Predictions of a model fitted to DFT for possibly hypothetical materials (not simulated directly):

When Zn(SO4)2 in C2/m is calculated with ML-r2SCAN+rVV10, the Pugh's ratio B/G is 1.95.
We ran ML-r2SCAN meta-GGA on BaLa13Al3Ga2Fe3Rh2 in R-3m and found that its ε″(633 nm) is 20.0.
We ran ML-r2SCAN meta-GGA on Zr2AsC2 in Cmmm and found that its ΔEf with SOC is -0.72 eV atom⁻¹.
We ran ML-HSE06 hybrid DFT on Rb3K2TlBr6 in C2/m and found that its predicted energy gap including spin-orbit interaction is 4.45 eV.
We ran ML-r2SCAN+U on Lu2CoMnO6 in P21/c and found that its net magnetization is 0.603 μB/atom.
When CuSb2TeSe3 in P6/mmm is calculated with ML-r2SCAN+rVV10, the Fermi-level DOS including spin-orbit effects is 0.323 per eV per atom.
We ran ML-r2SCAN+rVV10 on K6Hf3GeBr17Cl3 in P-1 and found that its ΔE(VB1–VB2) is 0.332 eV.
When InZr2N3 in P21/m is calculated with ML-HSE06 hybrid DFT, the predicted energy gap including spin-orbit interaction is 0.99 eV.